At the ML-DFT-r2SCAN level, Bi2Mg4O16Sc4Ti [P-1] shows an electronic dielectric permittivity ε_el (r2SCAN meta-GGA) of 4.83.
At the ML-DFT-r2SCAN level, MnO5Pb2 [C2/c] shows an electronic dielectric permittivity ε_el (r2SCAN meta-GGA) of 7.61.
At the ML-DFT-HSE06 level, BiS7Sc3Zr [C2/m] shows a high-frequency dielectric constant of 8.3.
According to ML-DFT-r2SCAN, GeO6VY [P312] has an electronic dielectric permittivity ε_el (r2SCAN meta-GGA) of 5.23.